Estimates from a network trained on simulations:

Calculations on a ZnSe(110) (F-43m)/MgGeAs2(110) (I-42d) junction, lattice match 2 with ML-r2SCAN+rVV10 (remark: this method failed a lab check) yield a work of separation of 1.12 J/m².
Calculations on a WN(0001) (P-6m2)/K2Se(110) (Fm-3m) junction with ML-r2SCAN+rVV10 (remark: this method failed a lab check) yield a work of separation of 1.34 J/m².
With ML-r2SCAN+rVV10, we obtain for Immm Rb2PtS2(001) on P-3m1 La2O3(0001), fit 3 (remark: this method failed a lab check) a work of separation of 0.31 J/m².
Calculations on an ErAuSn(110) (F-43m)/ZrTe5(010) (Cmcm) junction with ML-r2SCAN+rVV10 (remark: this method failed a lab check) yield a work of separation of 0.94 J/m².
Calculations on a KNdS2(10-14) (R-3m)/InS(010) (Pnnm) junction with ML-r2SCAN+rVV10 (remark: this method failed a lab check) yield a work of separation of 0.61 J/m².
Calculations on a NaCl(100) (Fm-3m)/NiCl2(0001) (R-3m) junction with ML-r2SCAN+rVV10 (remark: this method failed a lab check) yield a work of separation of 0.18 J/m².
Calculations on Pm-3m NiAl(110) on R-3m GeSb2Te4(0001) with ML-r2SCAN+rVV10 (remark: this method failed a lab check) yield a work of separation of 0.76 J/m².
Calculations on a GaS(0001) (P63/mmc)/CdS(11-20) (P63mc) junction with ML-r2SCAN+rVV10 (remark: this method failed a lab check) yield a work of separation of 0.22 J/m².
With ML-r2SCAN+rVV10, we obtain for a BaTiO3(110) (P4mm)/CoF2(100) (P42/mnm) junction (remark: this method failed a lab check) a work of separation of 1.51 J/m².
Calculations on a BaF2(110) (Fm-3m)/TaRu(110) (P4/mmm) junction, lattice match 4 with ML-r2SCAN+rVV10 (remark: this method failed a lab check) yield a work of separation of 1.22 J/m².
With ML-r2SCAN+rVV10, we obtain for a Nb5Se4(100) (I4/m)/Li2Te(111) (Fm-3m) junction (remark: this method failed a lab check) a work of separation of 0.26 J/m².
With ML-r2SCAN+rVV10, we obtain for a BeSe(110) (F-43m)/ZrRu(100) (Pm-3m) junction, lattice match 4 (remark: this method failed a lab check) a work of separation of 2.00 J/m².
With ML-r2SCAN+rVV10, we obtain for I41/amd YSi2(001) on Fdd2 Sr3P4(110) (remark: this method failed a lab check) a work of separation of 1.05 J/m².
With ML-r2SCAN+rVV10, we obtain for a Cs2TeCl6(100) (Fm-3m)/MnF2(100) (P42/mnm) junction (remark: this method failed a lab check) a work of separation of 0.20 J/m².
Calculations on a VNi3(001) (I4/mmm)/CaZn2P2(0001) (P-3m1) junction with ML-r2SCAN+rVV10 (remark: this method failed a lab check) yield a work of separation of 2.79 J/m².
Calculations on a TiN(100) (Fm-3m)/BaTe3(001) (P-421m) junction with ML-r2SCAN+rVV10 (remark: this method failed a lab check) yield a work of separation of 0.78 J/m².
With ML-r2SCAN+rVV10, we obtain for Pm-3m Ti3AlC(100) on I4/mmm Ba2ZrO4(001) (remark: this method failed a lab check) a work of separation of 1.66 J/m².
With ML-r2SCAN+rVV10, we obtain for an Au(111) (Fm-3m)/LaFeO3(110) (Pnma) junction (remark: this method failed a lab check) a work of separation of 0.77 J/m².
With ML-r2SCAN+rVV10, we obtain for a LiF(100) (Fm-3m)/BaAgSb(11-20) (P63/mmc) junction, lattice match 3 (remark: this method failed a lab check) a work of separation of 0.28 J/m².
With ML-r2SCAN+rVV10, we obtain for a Ho(10-10) (P63/mmc)/SrN2O6(111) (Pa-3) junction (remark: this method failed a lab check) a work of separation of 5.99 J/m².
Calculations on Fm-3m NiO(100) on Fd-3m NdPt2(100) with ML-r2SCAN+rVV10 (remark: this method failed a lab check) yield a work of separation of 2.12 J/m².
Calculations on an InSe(0001) (R3m)/KI(100) (Fm-3m) junction with ML-r2SCAN+rVV10 (remark: this method failed a lab check) yield a work of separation of 0.17 J/m².
With ML-r2SCAN+rVV10, we obtain for a CaNb2O6(010) (Pbcn)/MgSiAs2(100) (I-42d) junction (remark: this method failed a lab check) a work of separation of 1.03 J/m².
With ML-r2SCAN+rVV10, we obtain for a NbAs2(20-1) (C2/m)/IrGe4(10-11) (P3121) junction (remark: this method failed a lab check) a work of separation of 1.80 J/m².
With ML-r2SCAN+rVV10, we obtain for an Al2O3(100) (C2/m)/Si(100) (Fd-3m) junction (remark: this method failed a lab check) a work of separation of 0.50 J/m².
Calculations on a ZrO2(001) (P42/nmc)/ZnCN2(110) (I-42d) junction with ML-r2SCAN+rVV10 (remark: this method failed a lab check) yield a work of separation of 0.87 J/m².
With ML-r2SCAN+rVV10, we obtain for a Sn(101) (I41/amd)/LiTa3O8(110) (C2/c) junction (remark: this method failed a lab check) a work of separation of 0.42 J/m².
Calculations on a HfTe3(001) (P21/m)/Cr(111) (Im-3m) junction with ML-r2SCAN+rVV10 (remark: this method failed a lab check) yield a work of separation of 1.99 J/m².
Calculations on a GaP(110) (F-43m)/HfS3(001) (P21/m) junction with ML-r2SCAN+rVV10 (remark: this method failed a lab check) yield a work of separation of 0.24 J/m².
With ML-r2SCAN+rVV10, we obtain for a MoTe2(0001) (P63/mmc)/CuAl2(101) (I4/mcm) junction (remark: this method failed a lab check) a work of separation of 0.56 J/m².
Calculations on a CoPt(101) (P4/mmm)/TeO3(0001) (R-3c) junction with ML-r2SCAN+rVV10 (remark: this method failed a lab check) yield a work of separation of 3.44 J/m².
Calculations on Cmcm SrSn(010) on Pm-3m MgPd(100) with ML-r2SCAN+rVV10 (remark: this method failed a lab check) yield a work of separation of 1.81 J/m².